Estimates only: a machine-learned model predicted what each named method would give, and no value below is a calculation or measurement. Some random noise has been added.

The ML-estimated HSE06 functional places the complex binding energy (positive = bound) for neutral pair from neutral constituents for a Fe–S defect pair (Fe_Si–S_i) in beta-Si3N4 at 2.4 eV.
For one S atom adsorbed on the sheet in the first coordination shell of one Na atom in place of a host Te atom in single-layer MoTe₂, the neutral complex binding energy expected from ML-estimated HSE06 is 3.49 eV.
In ML-estimated HSE06, the binding energy (positive if they attract) (between neutral defects) associated with Ga_Sc–Auᵢ in C-type scandium oxide is 1.51 eV.
Result for the (N_i + Te_O) complex in monoclinic zirconium oxide (P2_1/c, #14), ML-estimated HSE06 level, binding energy (positive if they attract) (between neutral defects): 2.24 eV.
If ML-estimated HSE06 is used for the (Te_{As} + C_{As}) complex in cubic boron monoarsenide, the resulting binding energy of the complex (energy released on pairing) for neutral defects is 2.2 eV.
This section concerns substitutional chromium on the hafnium site next to interstitial platinum in HfZrO<sub>4</sub> (Pc, ordered alloy), whose binding energy (positive if they attract) (between neutral defects) in ML-estimated HSE06 is about 4.9 eV.
With ML-estimated HSE06, the binding energy Eb (neutral pair from neutral constituents, isolated defects minus complex) for a pair made of P at the Sn position and C in an interstitial position in cassiterite (tin(IV) oxide) is 3.9 eV.
In the case of a vacancy of Se next to Pd on Zn's site in zinc-blende ZnSe (F-43m), the pairing energy for neutral pair from neutral constituents (positive if bound) from ML-estimated HSE06 is 1.9 eV.
ML-estimated HSE06 puts the complex binding energy (energy released on pairing) for neutral defects for vanadium at an interstitial site complexed with yttrium replacing indium in indium monophosphide at 0.7 eV.
For the association energy (neutral defects, energy released on pairing) for a complex of an interstitial hafnium atom and bismuth replacing titanium (Hfᵢ–Bi_Ti) in antiferrodistortive SrTiO₃, the ML-estimated HSE06 value is 1.1 eV.
The binding energy (positive if they attract) (between neutral defects) obtained with ML-estimated HSE06 for Naᵢ-O_C in 4H-SiC is about 1.8 eV.
For the Mg<sub>Be</sub>–Cd<sub>Be</sub> pair in wurtzite beryllium oxide (P6<sub>3</sub>mc), ML-estimated HSE06 gives the binding energy of the complex (neutral defects, positive if bound) as 1.0 eV.
Question: For a pair of adjacent defects in single-layer WS₂ comprising substitutional Se on the S site and Na occupying one W site (remark: all defects neutral), what is the defect-pair binding energy in ML-estimated HSE06? Answer: 0.6 eV.
The ML-estimated HSE06 number for the pair binding energy (> 0 is attractive) for neutral pair from neutral constituents of C_O–Hf_Ti in anatase (TiO2) is -0.5 eV.
Checked the ML-estimated HSE06 binding energy E_b for neutral pair from neutral constituents (positive means attraction) for Sn on Zn's site next to interstitial F in zinc-blende ZnSe (F-43m) and got 3.0 eV.
